crystal & symmetry & case & functional & surface energy per unit area [J/m^2] \\
\hline
Na4BaI6 & Cmcm & (130) surface & ML-r²SCAN+rVV10 & 0.25 \\
Ga$_2$CaS$_4$(011) slab & Cccm & - & ML-r²SCAN+rVV10 & 0.43 \\